# Approximate values from a learned model for materials that may not exist (not calculations)

crystal & symmetry & functional & interband ε_2 at 2 eV \\
\hline
NaZr3O2N2 & R-3m & ML-DFT (r2SCAN) & 4.57 \\
palladium platinum tin silicide Pd3Pt3Sn2Si & P-62m & ML-DFT (r2SCAN) & 24.3 \\
intermetallic Na2PdSn & F-43m & ML-DFT (r2SCAN) & 1.87 \\
intermetallic Ba2Al3Ga5Ag6 & P63mc & ML-DFT (r2SCAN) & 23.0 \\
ReSc2Cu & R-3m & ML-DFT (r2SCAN) & 20.5 \\
intermetallic HfRhPdZn & F-43m & ML-DFT (r2SCAN) & 9.2 \\
ScCo3B8 & P6/mmm & ML-DFT (r2SCAN) & 17.8 \\
S3Cd4Sn4 & Immm & ML-DFT (r2SCAN) & 19.0 \\
intermetallic Rh5Ir4 & I4/mmm & ML-DFT (r2SCAN) & 35.9 \\
Ti2NbPtAg & P3m1 & ML-DFT (r2SCAN) & 26.0 \\
indium nitride In3N2 & R-3m & ML-r2SCAN+rVV10 & 6.8 \\
Ba2Ag4ZnGa3 & P-4m2 & ML-DFT (r2SCAN) & 15.4 \\
Ca5Zn4 & C2/m & ML-DFT (r2SCAN) & 6.42 \\
intermetallic HfNb2In & P4/mmm & ML-DFT (r2SCAN) & 24.0 \\
intermetallic Zr5Al2Sn & I4/mcm & ML-DFT (r2SCAN) & 15.0 \\
barium zinc thallium germanide Ba2Zn4TlGe3 & P-4m2 & ML-DFT (r2SCAN) & 21.2 \\
Ti3SeS3 & I-43m & ML-DFT (r2SCAN) & 6.68 \\
ordered Sn2.25Ge0.75W2 & Pmm2 & ML-DFT (r2SCAN) & 20.8 \\
intermetallic AgAl3 & I4/mmm & ML-DFT (r2SCAN) & 28.4 \\
MgCuSi2As4 & I-4 & ML-DFT (r2SCAN) & 2.93 \\
titanium oxide Ti16O31 & C2/m & ML-DFT (r2SCAN) & 0.72 \\
Ca6In5Au & Immm & ML-DFT (r2SCAN) & 9.8 \\
intermetallic CaPd2In3 & Cmcm & ML-DFT (r2SCAN) & 17.7 \\
intermetallic Sc4PdIr3 & P4/mmm & ML-DFT (r2SCAN) & 10.1 \\
barium magnesium copper antimonide BaMgCuSb2 & Cmc21 & ML-r2SCAN+rVV10 & 4.52 \\
intermetallic NiRh4In5 & P4/mmm & ML-DFT (r2SCAN) & 13.3 \\
Ca3GePtAu3 & Pmmm & ML-DFT (r2SCAN) & 11.4 \\
intermetallic AlZn6Pd2Pt27 & Fm-3m & ML-DFT (r2SCAN) & 21.0 \\
RuCu4Sn & F-43m & ML-DFT (r2SCAN) & 26.4 \\
yttrium tin gallium germanide Y2Sn3GaGe4 & P-4m2 & ML-DFT (r2SCAN) & 28.8 \\
Y3Ga4Sn4 & Immm & ML-DFT (r2SCAN) & 25.4 \\
intermetallic Mg14AgAl & Amm2 & ML-DFT (r2SCAN) & 10.3 \\